# A fitted model's guesses for materials that may not exist (not calculations)

Ca₄Cd₆Cu₅F₃₀ (space group No. 28) by ML-DFT-r2SCAN -> static dielectric constant 8.9
BaZr(PSe₄)₂ (space group No. 12) by ML-DFT-r2SCAN -> static dielectric constant 13.5
HgRh₂O₄ (space group No. 227) by ML-DFT-r2SCAN -> static dielectric constant 14.7
Pa₂Np₂S₇ (space group No. 8) by ML-r2SCANh -> static dielectric constant 24.6
Ag2ZnSiS4 (space group Pmn21) by ML-DFT-r2SCAN -> static dielectric constant 8.5
CsMo₂O₂(AsO₄)(As₂O₇) (space group No. 13) by ML-r2SCAN+U and HSE06 -> static dielectric constant 8.5
KLiSO₃·2H₂O (space group No. 8) by ML-DFT-r2SCAN -> static dielectric constant 5.88
ScLa₂RhO₆ (space group No. 73) by ML-r2SCAN and HSE06 -> static dielectric constant 19.7
AGS (AgGaS₂) (space group No. 4) by ML-DFT-r2SCAN -> static dielectric constant 10.3
Sr₃Ca₃Si₃Ge₄ (space group No. 2) by ML-DFT-r2SCAN -> static dielectric constant 20.2
CuAl₅O₈ (space group No. 5) by ML-r2SCAN and r2SCAN+rVV10 -> static dielectric constant 10.5
AgTbGeO₄ (space group No. 62) by ML-DFT-r2SCAN -> static dielectric constant 10.8
BaYAgTe₃ (space group No. 63) by ML-r2SCAN and r2SCAN+rVV10 -> static dielectric constant 15.7
CaZnPF (space group No. 129) by ML-r2SCAN and HSE06 -> static dielectric constant 16.4
AlIn7As6P2 (space group P-4m2) by ML-HSEsol -> static dielectric constant 13.1
La₆WO₁₂ (space group No. 148) by ML-DFT-HSE06 -> static dielectric constant 26.4
Ag2Pb3Br8 (space group C2/m) by ML-r2SCAN and r2SCAN+rVV10 -> static dielectric constant 14.7
KGdThTe₆ (space group No. 2) by ML-DFT-r2SCAN -> static dielectric constant 13.9
Ca₅ZnS₆ (space group No. 12) by ML-DFT-r2SCAN -> static dielectric constant 22.7
K₄Cu₂TiSnO₈ (space group No. 2) by ML-r2SCAN+U, with HSE06's ε∞ -> static dielectric constant 10.9
Na₆O(SO₄)₂ (space group No. 225) by ML-DFT-r2SCAN -> static dielectric constant 5.13
Ca₂MgGeF₂ (space group No. 194) by ML-DFT-r2SCAN -> static dielectric constant 20.4
CuAlSi₂P₄ (space group No. 121) by ML-HSE06+D3 -> static dielectric constant 10.6
Pr5C2Br9 (space group P21/c) by ML-r2SCAN and r2SCAN+rVV10 -> static dielectric constant 11.0